ML estimates (not simulated directly)

When a-Fe0.56Ti0.18Co0.14Nb0.12 is calculated with ML-DFT (r2SCAN) (remark: a learned potential made the glass; the modulus is about 15% above a fully relaxed glass's), the elastic modulus (E) is 132 GPa.

When amorphous Si67B33 oxynitride with 37% N is calculated with ML-r2SCAN+rVV10 (remark: a learned potential made the glass), the elastic modulus (E) is 101 GPa.

When a-Fe0.8La0.04Si0.06P0.1 is calculated with ML-DFT (r2SCAN) (remark: a learned potential made the glass; the modulus is about 15% above a fully relaxed glass's), the elastic modulus (E) is 129 GPa.

We ran ML-r2SCAN+rVV10 on amorphous Hf78La10Nb8Pd4 oxide (remark: a learned potential made the glass) and found that its elastic modulus (E) is 133 GPa.

We ran ML-r2SCAN+rVV10 on melt-quenched amorphous aluminum boron oxynitride (B/(Al+B) = 0.35, N/(N+O) = 0.27) (remark: a learned potential made the glass) and found that its elastic modulus (E) is 145 GPa.

We ran ML-r2SCAN+rVV10 on melt-quenched amorphous Si–C–N (5 at.% Si, 93 at.% C and 2 at.% N, 3.268 g/cm3) (remark: a learned potential made the glass) and found that its elastic modulus (E) is 675 GPa.

When amorphous Se57Zr28Si15 oxide is calculated with ML-r2SCAN+rVV10 (remark: a learned potential made the glass), the elastic modulus (E) is 53 GPa.

When melt-quenched amorphous Ge0.35Te0.35S0.3 is calculated with ML-r2SCAN+rVV10 (remark: a learned potential made the glass), the elastic modulus (E) is 21.7 GPa.

When melt-quenched amorphous Ge0.32Te0.09Se0.59 is calculated with ML-r2SCAN+rVV10 (remark: a learned potential made the glass), the elastic modulus (E) is 16.2 GPa.

We ran ML-r2SCAN+rVV10 on amorphous Si61Cu20Ca19 oxynitride with 36% N (remark: a learned potential made the glass) and found that its elastic modulus (E) is 106 GPa.

When melt-quenched amorphous tin calcium oxynitride (Ca/(Sn+Ca) = 0.26, N/(N+O) = 0.31) is calculated with ML-r2SCAN+rVV10 (remark: a learned potential made the glass), the elastic modulus (E) is 104 GPa.

When a-Co0.54Zr0.1B0.36 is calculated with ML-DFT (r2SCAN) (remark: a learned potential made the glass; the modulus is about 15% above a fully relaxed glass's), the elastic modulus (E) is 206 GPa.

When a-Fe0.53Zr0.29Ga0.05P0.13 is calculated with ML-DFT (r2SCAN) (remark: a learned potential made the glass; the modulus is about 15% above a fully relaxed glass's), the elastic modulus (E) is 120 GPa.

When amorphous Cr68Zr32 oxynitride with 63% N is calculated with ML-r2SCAN+rVV10 (remark: a learned potential made the glass), the elastic modulus (E) is 134 GPa.

When melt-quenched amorphous Si0.13As0.57S0.3 is calculated with ML-r2SCAN+rVV10 (remark: a learned potential made the glass), the elastic modulus (E) is 20.4 GPa.

When melt-quenched amorphous aluminum magnesium oxynitride (Mg/(Al+Mg) = 0.03, N/(N+O) = 0.27) is calculated with ML-r2SCAN+rVV10 (remark: a learned potential made the glass), the elastic modulus (E) is 181 GPa.